ML-HSE06+SOC predicts that the GaAsSb (Sb content 31.25%)–In0.375Al0.625As0.125P0.875 heterointerface on a (110) InP substrate (remark: this method failed a lab check) has a VBO (GaAs0.6875Sb0.3125 relative to In0.375Al0.625As0.125P0.875) of 0.86 eV. ML-HSE06+SOC predicts that Si0.03125Ge0.96875/Al0.75Ga0.25As on ZnSe(110) (remark: this method failed a lab check) has a VBO (Si0.03125Ge0.96875 relative to Al0.75Ga0.25As) of 1.09 eV. ML-HSE06+SOC gives ZnS0.1875Te0.8125/In0.5Ga0.5As on InP(001) (remark: this method failed a lab check) a VBO (ZnS0.1875Te0.8125 relative to In0.5Ga0.5As) of -0.11 eV. ML-HSE06+SOC predicts that the In0.25Ga0.75As0.75Sb0.25–InGaP (In content 12.5%) heterointerface on a (110) InP substrate (remark: this method failed a lab check) has a VBO (In0.25Ga0.75As0.75Sb0.25 relative to In0.125Ga0.875P) of 0.39 eV. ML-HSE06+SOC predicts that the Zn0.1875Mg0.8125Se0.625Te0.375–GaSb heterointerface on a (001) AlSb substrate (remark: this method failed a lab check) has a VBO (Zn0.1875Mg0.8125Se0.625Te0.375 relative to GaSb) of -1.66 eV. ML-HSE06+SOC predicts that Al0.1875Ga0.8125As0.4375P0.5625/GaSb on InAs(001) (remark: this method failed a lab check) has a VBO (Al0.1875Ga0.8125As0.4375P0.5625 relative to GaSb) of -0.47 eV. ML-HSE06+SOC predicts that the ZnSe–In0.3125Al0.4375Ga0.25Sb heterointerface on a (001) In0.25Al0.75Sb substrate (remark: this method failed a lab check) has a VBO (ZnSe relative to In0.3125Al0.4375Ga0.25Sb) of -0.88 eV. ML-HSE06+SOC gives Si0.65625Ge0.34375/In0.3125Ga0.6875As on Si(001) (remark: this method failed a lab check) a VBO (Si0.65625Ge0.34375 relative to In0.3125Ga0.6875As) of -0.27 eV. ML-HSE06+SOC predicts that the InAsSb (Sb content 12.5%)–AlAsSb (Sb content 81.25%) heterointerface on a (001) GaSb substrate (remark: this method failed a lab check) has a VBO (InAs0.875Sb0.125 relative to AlAs0.1875Sb0.8125) of 0.03 eV. ML-HSE06+SOC predicts that the MgSTe (Te content 12.5%)–In0.5Al0.375Ga0.125As heterointerface on a (001) ZnSe substrate (remark: this method failed a lab check) has a VBO (MgS0.875Te0.125 relative to In0.5Al0.375Ga0.125As) of -1.55 eV. ML-HSE06+SOC predicts that the In0.0625Al0.5625Ga0.375N–InGaN (In content 12.5%) heterointerface on a (0001) Mg0.25Zn0.75O substrate (remark: this method failed a lab check) has a VBO (In0.0625Al0.5625Ga0.375N relative to In0.125Ga0.875N) of -0.38 eV. ML-HSE06+SOC predicts that Cd0.4375Mg0.5625S0.5Se0.5/In0.9375Ga0.0625As0.5625P0.4375 on InP(001) (remark: this method failed a lab check) has a VBO (Cd0.4375Mg0.5625S0.5Se0.5 relative to In0.9375Ga0.0625As0.5625P0.4375) of -1.41 eV. ML-HSE06+SOC predicts that the InAsSb (Sb content 12.5%)–Al0.5Ga0.5As0.375Sb0.625 heterointerface on a (001) InP substrate (remark: this method failed a lab check) has a VBO (InAs0.875Sb0.125 relative to Al0.5Ga0.5As0.375Sb0.625) of 0.01 eV. ML-HSE06+SOC gives the In0.125Al0.6875Ga0.1875As–InGaP (In content 62.5%) heterointerface on a (001) GaAs substrate (remark: this method failed a lab check) a VBO (In0.125Al0.6875Ga0.1875As relative to In0.625Ga0.375P) of 0.11 eV. ML-HSE06+SOC predicts that In0.5625Ga0.4375As/In0.375Ga0.625P on In0.625Al0.375As(001) (remark: this method failed a lab check) has a VBO (In0.5625Ga0.4375As relative to In0.375Ga0.625P) of 0.15 eV. ML-HSE06+SOC gives the AlGaAs (Al content 68.75%)–GaAs heterointerface on a (001) GaP substrate (remark: this method failed a lab check) a VBO (Al0.6875Ga0.3125As relative to GaAs) of -0.41 eV.